# Machine-learning estimates for known or invented materials (not first-principles results)

| Crystal | Functional | Remark | Ideal work of separation (W_sep) [J m⁻²] |
|---|---|---|---|
| hexagonal LaCu2 (10-10)/orthorhombic Ba2ZnSb2 (010) interface | ML-r2SCAN+rVV10 | this method failed a lab check | 1.26 |
| cubic GeTe (111)/cubic LaN (100) interface | ML-r2SCAN+rVV10 | this method failed a lab check | 1.17 |